Surrogate-model predictions

Calculations on As on O's site next to interstitial O in monoclinic HfO2 in P21/c with ML-HSE06 yield an E_bind (positive means attraction) for neutral defects of 2.71 eV.